Cu₃Au(111) bonded to β-gallia-type Ga₂O₃(010)
functional: ML-r2SCAN+rVV10 with HSE06 band edges
electron injection barrier: 1.43 eV

amorphous (SiO₂)₀.₇₈(TiO₂)₀.₂₂
functional: ML-DFT (r2SCAN)
remark: a learned potential made the glass
formation energy per atom (ΔEf): -2.94 eV atom⁻¹

rhombohedral AlSnS₂ (space group R-3m, no. 166), neutral vacant S site, S-rich
functional: ML-r2SCAN+D4
ΔEf: 2.63 eV

interface of SrSn₀.₇₅Ge₀.₂₅O₃ with NaNb₀.₇₅Sb₀.₂₅O₃, strained to K₀.₅Ag₀.₅Ta₀.₇₅Sb₀.₂₅O₃ (001)
functional: an ML model of a dielectric-dependent hybrid with spin–orbit coupling
remark: this method failed a lab check
valence band offset ΔEv (positive if lower in NaNb₀.₇₅Sb₀.₂₅O₃): -0.26 eV

Ta₂Co on top of InAlAs₂(110)
functional: ML-r2SCAN with HSE06 band edges
remark: this method failed a lab check
electron injection barrier: 0.47 eV

Zr₃Si₂ on top of CdSe(10-10)
functional: ML-DFT (r2SCAN)
areal energy density of the interface: -0.12 J/m2

film of amorphous Tb₀.₈Zr₀.₂O₁.₆ on 4H-SiC
functional: ML-r2SCAN with hybrid band edges
remark: a learned potential made the glass; this method failed a lab check; 4f levels left out
conduction band offset (CBO, Tb₀.₈Zr₀.₂O₁.₆ minus 4H-SiC): -0.01 eV

monoclinic La₄Ni₂Pd₃ (space group P2/m, no. 10), (101) slab
functional: ML-DFT (r2SCAN)
E_vac − EF: 2.74 eV

monoclinic GeF₂Br (space group C2/m, no. 12), (131) slab
functional: ML-r2SCAN+rVV10
surface formation energy: 0.14 J/m2

monoclinic GaTaO₄ (space group P2/c, no. 13), Ta-site W
functional: ML-r2SCAN with HSE06 band edges
remark: further charges may be stable
(0/+) CTL above the VBM: 3.86 eV

orthorhombic Ti₅Ru₈Ag₅ (space group Cmmm, no. 65)
functional: ML-DFT (r2SCAN)
compression modulus: 174 GPa

orthorhombic Sr₂Si(010)/cuprite Cu₂O(111)
functional: ML-r2SCAN+rVV10
remark: this method failed a lab check
work per unit area to separate the interface into two free surfaces: 2.23 J/m2